Formula, Space group, Theory, Result
Al2TiO5, P21/c, ML-HSE06, predicted VBM–CBM gap 4.48 eV
Rh(001)/tetragonal zirconia-type ZrO2(101), -, ML-r2SCAN+rVV10 with HSE06 band edges, φBn 2.27 eV